Surrogate-model predictions

estimated r2SCAN+rVV10 gives hexagonal Mn5Ge3(10-10) covered by pyrochlore Bi2Ir2O7(110) a work of separation of 2.87 J/m².
estimated r2SCAN+rVV10 predicts that tetragonal CaO2(001) covered by cubic Rb2SnCl6(100) has a work of separation of 0.21 J/m².
estimated r2SCAN+rVV10 predicts that tetragonal PdS(100) covered by rock-salt InTe(110) (remark: this method failed a lab check: work of separation) has a work of separation of 0.99 J/m².
estimated r2SCAN+rVV10 predicts that rhombohedral RbLaSe2(10-14) covered by trigonal Co2AlSi2(11-20) (remark: this method failed a lab check: work of separation) has a work of separation of 0.82 J/m².
estimated r2SCAN+rVV10 gives Ce(111) on TiSi(001) (FeB structure) (remark: this method has passed no lab check, and failed one on pairs that react) a work of separation of 2.69 J/m².
estimated r2SCAN+rVV10 gives trigonal MgI2(0001) covered by fcc Cu(111) (remark: this method failed a lab check: work of separation) a work of separation of 0.34 J/m².
estimated r2SCAN+rVV10 gives P63/m Nb3Se4(10-10) on Pnma NiSi(001) a work of separation of 1.9 J/m².
estimated r2SCAN+rVV10 predicts that tetragonal BaTe3(101) covered by hexagonal Ni3N(0001) (remark: this method failed a lab check: work of separation) has a work of separation of 2.17 J/m².
estimated r2SCAN+rVV10 gives I4/mmm La2BiO2(101) on P63/mmc Nb2GaC(0001) a work of separation of 2.38 J/m².
estimated r2SCAN+rVV10 predicts that I-42m Cu2CdGeSe4(001) on Pnma PrScO3(101) has a work of separation of 1.07 J/m².
estimated r2SCAN+rVV10 predicts that anti-ThCr2Si2-type Gd2BiO2(101) covered by orthorhombic YSi(010) has a work of separation of 1.7 J/m².
estimated r2SCAN+rVV10 gives F-43m SiC(100) on I4/mmm Ba2SnO4(001) a work of separation of 2.22 J/m².
estimated r2SCAN+rVV10 predicts that rhombohedral RbHoO2(10-14) covered by α-Pt2Si(101) (remark: this method failed a lab check: work of separation) has a work of separation of 1.05 J/m².
estimated r2SCAN+rVV10 predicts that cubic KBr(100) covered by hexagonal SrPd5(0001) (remark: this method failed a lab check: work of separation) has a work of separation of 0.68 J/m².
estimated r2SCAN+rVV10 predicts that tetragonal YB4(100) covered by C49 ZrSi2(021) has a work of separation of 2.03 J/m².
estimated r2SCAN+rVV10 predicts that tetragonal CuAl2(101) covered by tetragonal V3B2(110) has a work of separation of 4 J/m².
estimated r2SCAN+rVV10 gives tetragonal BaTiO3(100) covered by bcc Mo(100) (remark: this method failed a lab check: work of separation) a work of separation of 2.69 J/m².
estimated r2SCAN+rVV10 predicts that tetragonal TiAl(001) covered by TiSi2(111) (Fddd) has a work of separation of 4.15 J/m².
estimated r2SCAN+rVV10 predicts that rhombohedral CaCN2(01-12) covered by cubic YSb(100) (remark: this method failed a lab check: work of separation) has a work of separation of 0.46 J/m².
estimated r2SCAN+rVV10 predicts that trigonal MgBr2(0001) covered by tetragonal Bi2O2Se(101) has a work of separation of 0.25 J/m².
estimated r2SCAN+rVV10 gives an In(101) coating on OsO2(110) (remark: this method has passed no lab check, and failed one on pairs that react) a work of separation of 1.74 J/m².
estimated r2SCAN+rVV10 gives defect chalcopyrite ZnAl2Te4(100) covered by cubic PdCu3(100) (remark: this method failed a lab check: work of separation) a work of separation of 1.11 J/m².
estimated r2SCAN+rVV10 gives CuAu(101) on ReB2(10−10) (rhenium diboride structure) (remark: this method has passed no lab check, and failed one on pairs that react) a work of separation of 3.34 J/m².
estimated r2SCAN+rVV10 gives orthorhombic Ba2ZnBi2(010) covered by orthorhombic Co2Si(100) (remark: this method failed a lab check: work of separation) a work of separation of 1.72 J/m².